Output of a DFT surrogate for possibly hypothetical materials (not simulated directly):

a-Si-Ta-O-N (cation ratio Si:Ta = 56:44, N/(N+O) = 0.35) was studied in ML-r²SCAN (remark: a learned potential made the glass), where its energy of formation per atom equals -2.16 eV per atom.